ML estimates for known or invented materials (not calculations).

- LaNb₃Cl₁₈ (R3̄m, No. 166): ML-r²SCAN+rVV10 widest phonon gap 43 cm-1
- R-3m Bi4Se3(0001) on P42/mnm ZnSb2O6(100): ML-r²SCAN+rVV10 shortest distance across 2.6 Å
- Nb₂TiN₃ (P3̄m1, No. 164): ML-r2SCAN density 7.4 g/cm³
- Tl₄Sb₄SeS₇ (P6₃/mmc, No. 194): ML-vdW-DF-cx volume 26 Å³/atom
- Sr3GeO4 (P21/m): ML-r²SCAN+U shifted to the HSE06 gap estimated onset above band gap 0.08 eV
- AlV₄Cr₃Ni₈Sn₂ (Immm, No. 71): ML-r2SCAN spin polarisation of current 4 %
- CoAl₂O₄ (Imma, No. 74), at 300 kelvin: ML-r²SCAN+U four phonon percent of heat carrying phonons scattering 2.5
- Ti₄NiSi (P4/mcc, No. 124): ML-r2SCAN resistivity times mean free path along best axis 16 ×10⁻¹⁶ Ω m²
- CaPt₃S₂ (P6/mmm, No. 191): ML-r2SCAN wavelength (dip in reflectance) 468 nm
- Y₂Ir₃Si (R3̄m, No. 166): ML-r2SCAN cohesive energy 6.7 eV/atom
- FrAuSe (Cm): ML-r²SCAN+rVV10 elastic constant (C66) 6 GPa
- a-Te-Sb-As-Ge (16 at.% Sb, 7 at.% As and 3 at.% Ge, balance Te): ML-r²SCAN+rVV10 (remark: a learned potential made the glass) mean coordination 3
- FeScTaO5 (Cmc21): ML-r²SCAN+U distance to the next conduction band of its spin 0.0 eV
- AuAsO₃ (C2/m, No. 12): ML-r2SCAN absorption of a small sphere in water (400 to 700 nm) 2.8 μm²/μm³
- CuZrMoS₄ (P2/m, No. 10): ML-r²SCAN+rVV10 volume 18 Å³/atom
- NiGaO₃ (I4₁cd, No. 110): ML-r²SCAN shifted to the HSE06 gap refractive index at 589 nm (along c) 3.5
- PbYSbO₅ (C2/m, No. 12): ML-r2SCAN volume 14 Å³/atom
- ZrPd₂Si₂ (Cmc2₁, No. 36): ML-r2SCAN estimated band gap with spin-orbit coupling 0.0 eV
- RbHoS₂ (R3̄m, No. 166): ML-r²SCAN+rVV10 hole mass (in the ab plane) 0.6 m_e
- Hf₂Ti₃TcW₂C₈ (R3m, No. 160): ML-r2SCAN least unscreened plasma energy over polarisations 2.6 eV
- YAgZrS₄ (Imma, No. 74): ML-r2SCAN magnetic moment 0.00 μB/atom
- GaF₃ (Cmcm, No. 63), hydrogen interstitial (Hᵢ): ML-r²SCAN with HSE06 band edges (remark: further charges may be stable) transition level below conduction band (+1/0) 1.6 eV
- Sr4Sn3O10 (I4/mmm): ML-r2SCAN mean sound speed 4.2 km/s
- Y₂NiMnO₆ (P312, No. 149): ML-r²SCAN+U hole density of states mass 1.9 m_e
- V₆Mg₅Zn (Immm, No. 71): ML-r2SCAN absorption of a small sphere in water (400 to 700 nm) 12 μm²/μm³
- Ba₂TeS₅ (Cm, No. 8): ML-r²SCAN+rVV10 and r²SCAN size of hydrostatic d 3.1 pC/N
- Li₅Pr₄Si₄O₁₆F (I4̄, No. 82): ML-r2SCAN total infrared intensity 19995 km/mol
- K₆HBr₅ (C2/m, No. 12): ML-r²SCAN+SOC valence spin splitting coefficient α 0.000 eV Å
- Ag₂BaGeTeS₃ (P4mm, No. 99): ML-r²SCAN+SOC valence spin splitting 0.1 meV
- NaLaP2S6 (P-31c): ML-r²SCAN shifted to the HSE06 gap onset of direct absorption at 10 per μm 4.1 eV
- Ca₂In₇Te₁₀Ir₃S₈ (P2₁, No. 4), at 300 kelvin: ML-r2SCAN lattice thermal conductivity in 100 nm grains 0.9 W/(m K)
- LuTi₂N₂ (Immm, No. 71), (0 0 1)-oriented surface: ML-r2SCAN tensile surface stress averaged over directions 1.1 N/m